Estimated by a model fitted to DFT

zircon-type HfSiO4, substitutional Si on the Hf sublattice paired with an extra, interstitial Ni atom by ML-predicted HSE06 => binding energy (positive if they attract) (Si_Hf(-1) + Ni_i(0) → Si_Hf–Ni_i(-1)) 1.75 eV
SiGe, ordered as zinc blende (the real alloy is random), +1 state of diffusing Ru interstitials by ML-HSE06 => activation energy for migration 0.98 eV
Hf0.5Zr0.5O2 in hafnia's polar orthorhombic form, with Hf and Zr in alternate (001) planes, Sr on Hf's site next to Ti on Hf's site by ML-estimated HSE06 => binding energy (positive if they attract) (Fermi level at the conduction band's bottom) -0.52 eV
zinc-blende GaAs (space group F-43m), In_Ga-W_Ga pair by surrogate HSE06 => charge-conserving binding energy for In_Ga(0) + W_Ga(+2) → In_Ga–W_Ga(+2) 0 eV
alpha-Al2O3 (space group R-3c), Sr_Al-Ti_Al complex by surrogate HSE06 => binding energy (positive if they attract) (Sr_Al(-1) + Ti_Al(0) → Sr_Al–Ti_Al(-1)) 0.17 eV
2H-WS2 (space group P63/mmc), 1NN complex of one Sn atom in place of a host W atom with one Sn atom in place of a host W atom by ML-HSE06 => pair binding energy at total charge -1 0.1 eV
low quartz (SiO2), complex of gallium in place of one oxygen atom and substitutional niobium on the silicon sublattice by ML-HSE06 (remark: shallow levels aren't counted) => thermodynamic -1/-2 level above the valence band 7.15 eV
zinc-blende GaP, Ca on Ga's site next to La on Ga's site by ML-estimated HSE06 (remark: shallow levels aren't counted) => E(0/-1) − E_VBM 0.16 eV
wurtzite GaN, C_Ga substitution paired with Y substituting for Ga by ML-HSE06 => charge-neutral pair binding energy 0.75 eV
rock-salt MgO, vacancy of Mg next to interstitial K by estimated HSE06 => binding energy (positive if they attract) (v_Mg(0) + K_i(+1) → v_Mg–K_i(+1)) 1.49 eV
rutile GeO2, complex of substitutional B on the Ge sublattice and Sn in place of one Ge atom by surrogate HSE06 (remark: shallow levels aren't counted) => transition level above valence band (+1/0) 0.17 eV
bixbyite In2O3, Fe_In bound to a nearest-neighbour In vacancy, q = -4 by ML-HSE06 => migration enthalpy 1.89 eV
β-Ga2O3, K interstitial in the first coordination shell of one C atom in place of a host O atom by ML-HSE06 => pair binding energy at total charge -1 1.1 eV
rutile TiO2, nearest-neighbour pair of a single Li interstitial and one Al atom in place of a host Ti atom by ML-estimated HSE06 => binding energy (Fermi level at mid-gap) 0.14 eV
monoclinic HfO2, Lu on Hf's site next to interstitial N by ML-estimated HSE06 => binding energy (positive if they attract) (Lu_Hf(-1) + N_i(+1) → Lu_Hf–N_i(0)) 0.55 eV
4H-SiC, Ni_C substitutional defect with Cl occupying one C site as its nearest neighbour by ML-estimated HSE06 => binding energy (positive if they attract) (Cl_C(+1) + Ni_C(-1) → Cl_C–Ni_C(0)) 1.78 eV
InGaZnO4 (space group P2/m), Re on In's site next to Sn on Zn's site, an ordered alloy by ML-estimated HSE06 (remark: shallow levels aren't counted) => transition level for +4/+3 relative to the VBM 1.65 eV
fluorite CaF2, single I atom replacing F as a nearest neighbour of substitutional P on the Ca site by estimated HSE06 => binding energy of the neutral pair 1.82 eV
diamond cubic Si, K_i interstitial beside Pd in place of one Si atom by ML-predicted HSE06 => binding energy in the neutral charge state 0.9 eV
rutile SnO2, Cl on O's site next to interstitial N by ML-estimated HSE06 => binding energy of the complex formed via Cl_O(+1) + N_i(+1) → Cl_O–N_i(+2) -0.63 eV
wurtzite AlN (space group P63mc), Hf occupying one Al site directly beside the Re_Al substitutional defect by ML-HSE06 (remark: shallow levels aren't counted) => location of ε(+2/+1) above the valence band edge 2.61 eV
cubic BAs (space group F-43m), first-neighbour pair formed by Na at a site normally held by B and Cl on the As sublattice by surrogate HSE06 => reaction energy gain for Cl_As(+1) + Na_B(-2) → Cl_As–Na_B(-1) 2.4 eV
wurtzite BeO (space group P63mc), Nb_Be-V_Be pair by ML-HSE06 (remark: shallow levels aren't counted) => -1/-2 thermodynamic level (from VBM) 7.87 eV
Ge, interstitial Si atom, q = 0, diamond-cubic by ML-estimated HSE06 => migration barrier 0.65 eV
bixbyite Y2O3, 1NN complex of one S atom in place of a host O atom with F substituting for O by ML-HSE06 (remark: shallow levels aren't counted) => transition level above valence band (+1/-1) 5 eV
baddeleyite (ZrO2), substitutional K on the Zr sublattice next to Mg in place of one Zr atom by estimated HSE06 => binding energy (positive if they attract) (K_Zr(0) + Mg_Zr(0) → K_Zr–Mg_Zr(0)) 1.65 eV
diamond (C), 1NN complex of the Be_i defect with one B atom in place of a host C atom by surrogate HSE06 => binding energy with the Fermi level at the conduction band's bottom 0.01 eV
bulk 2H-MoS2, complex of the O_S substitutional defect and the In-on-Mo substitution at nearest-neighbour separation by ML-estimated HSE06 => pair binding energy at total charge -2 0.31 eV
cuprite Cu2O, extra, interstitial Cr atom beside Be on the Cu site by ML-HSE06 (remark: shallow levels aren't counted) => +2/+1 level relative to the VBM 0.5 eV
zinc-blende InP (space group F-43m), Ga on In's site next to Si on In's site by ML-estimated HSE06 => binding energy (positive if they attract) (Fermi level at mid-gap) -0.04 eV